Properties predicted by machine learning for known or invented materials (not simulated directly):

Q: What does ML-r2SCAN+rVV10 give for melt-quenched amorphous AsSbSe (atomic ratio As:Sb:Se = 2:37:61) (remark: a learned potential made the glass)?
A: The density ρ is 5.17 g/cm3.